These notes report only estimates from a machine-learned model of what the named methods would give, not calculations or measurements. Some random noise has been added.

The short answer is that the ML-HSE06 pair binding strength (energy by which the neutral pair lies below its separate neutral constituents) for Sc occupying one Al site and the Fe interstitial on neighbouring sites in α-Al2O3 is about 0.8 eV.
Entry for the Zr adatom in the first coordination shell of one Au atom in place of a host Mo atom in monolayer MoSe2 (remark: all defects neutral): ML-HSE06 binding energy = 4.3 eV.
Density functional theory with ML-HSE06 puts the pairwise binding energy for a pair of adjacent defects in SrTiO3 comprising Pt at a site normally held by Sr and a vacancy left by a missing Ti atom (remark: all defects neutral) at 4.10 eV.
System: a single Si atom replacing Al in the first coordination shell of interstitial Au in α-Al2O3 (remark: all defects neutral); functional: ML-HSE06; defect-defect binding energy: about 4.4 eV.
For the pair binding energy (energy of the isolated neutral defects minus that of the neutral pair) for a vacancy left by a missing Sc atom immediately neighbouring Hf on the Sc sublattice in bixbyite Sc2O3, the ML-HSE06 value is about 3.71 eV.
The predicted pairing energy (isolated neutral defects minus neutral pair, positive if bound) for cuprite Cu2O with Sb on the O sublattice sitting right next to a single Ag interstitial, using ML-HSE06, is about 2.07 eV.
For the defect-pair binding energy of the nearest-neighbour pair of the Au interstitial and Al at an interstitial site in In0.5Ga0.5As, with In and Ga in alternate (001) planes (the real alloy is mostly random) (remark: all defects neutral), ML-HSE06 yields 0.54 eV.
Estimated neutral-pair binding energy for a defect pair in SrTiO3 with the Cl interstitial next to an interstitial N atom (ML-HSE06): about 1.8 eV.
Question: For the 1NN complex of S occupying one As site with substitutional Ti on the Ga site in In0.5Ga0.5As, with In and Ga in alternate (001) planes (the real alloy is mostly random), what is the association energy (energy released on pairing, with all species neutral) in ML-HSE06? Answer: about 0.74 eV.
With the ML-HSE06 functional, the pair dissociation energy (energy needed to split the neutral pair into isolated neutral defects) for the first-neighbour pair formed by substitutional Zr on the Mo site and an extra S atom on the monolayer in monolayer MoSe2 works out to about 1.19 eV.
Applied to a pair of adjacent defects in α-quartz SiO2 comprising one Fe atom in an interstitial position and P substituting for Si, ML-HSE06 gives the complex binding energy (sum of the two neutral formation energies minus that of the neutral pair) as 1.23 eV.
Applied to Y substituting for Cu and the F-on-O substitution in adjacent positions in the cuprite Cu2O lattice, ML-HSE06 gives the defect-pair binding energy (all species neutral, positive for attraction) as 1.87 eV.
With ML-HSE06, the neutral complex binding energy for Se on the S sublattice as a nearest neighbour of substitutional Nb on the Zn site in ZnS (F-43m) is 0.75 eV.
According to ML-HSE06, the pair dissociation energy (energy needed to split the neutral pair into isolated neutral defects) for one Cl atom in place of a host P atom adjacent to S on the P sublattice in GaP equals 0.09 eV.
Within the ML-HSE06 approximation, the defect-pair binding energy (all species neutral, positive for attraction) for an interstitial S atom and an interstitial vanadium atom in adjacent positions in the bulk 2H-WSe2 lattice takes the value about 2.3 eV.
Using ML-HSE06, we find that the pairing energy (isolated neutral defects minus neutral pair, positive if bound) for P at a site normally held by C and a single Ba atom replacing Si side by side in SiC (F-43m) is 1.6 eV.
The ML-HSE06 result for the defect-pair binding energy of a defect pair in Hf0.5Zr0.5O2 in hafnia's polar orthorhombic form, with Hf and Zr in alternate (001) planes with the H_O substitutional defect next to substitutional Zn on the Zr site (remark: all defects neutral) is about 1.7 eV.
